Calculated results with some random noise added

Formula & System & Theory & Binding energy (positive if they attract) (C_Si(0) + F_C(0) → C_Si–F_C(0)) [eV] \\
\hline
4H-SiC & (C_Si + F_C) complex & approximate DFT-HSE06 & 2.47 \\